Rough figures, taken from calculations and perturbed at random

compound & symmetry & system & functional & remark & result \\
\hline
baddeleyite-type HfO$_{2}$ & - & substitutional Y impurity at the Hf site next to the H interstitial & approximate HSE06 & - & binding energy E$_{b}$ (neutral defects, energy released on pairing) 5.59 eV \\
wurtzite GaN & P6$_{3}$mc & substitutional Mn impurity at the Ga site next to a substitutional Zn impurity at the Ga site & approximate HSE06 & - & binding energy E$_{b}$ (neutral defects, energy released on pairing) 1.41 eV \\
low quartz (SiO$_{2}$) & - & substitutional Al impurity at the Si site next to a substitutional C impurity at the Si site & approximate HSE06 & - & binding energy E$_{b}$ ($\mathrm{Al_{Si}}$[0] + $\mathrm{C_{Si}}$[0] → ($\mathrm{Al_{Si}}$-$\mathrm{C_{Si}}$)[0], energy released on pairing) 1.14 eV \\
diamond cubic Si & Fd$\bar{3}$m & substitutional Pt atom next to the H interstitial & approximate HSE06 & - & binding energy E$_{b}$ ($\mathrm{Pt_{Si}}$[-1] + $\mathrm{H_{i}}$[+1] → ($\mathrm{Pt_{Si}}$-$\mathrm{H_{i}}$)[0], energy released on pairing) 1.37 eV \\
monoclinic ZrO$_{2}$ & - & substitutional Cl impurity at the O site next to the O self-interstitial & approximate HSE06 & Cl_O–O_i(+5) has rearranged away from the named sites; the host may rearrange around Cl_O–O_i(+5); Cl_O–O_i(+5) may not be converged; the host may rearrange around Cl_O(+3) & binding energy E$_{b}$ ($\mathrm{Cl_{O}}$[+3] + $\mathrm{O_{i}}$[+2] → ($\mathrm{Cl_{O}}$-$\mathrm{O_{i}}$)[+5], energy released on pairing) -0.01 eV \\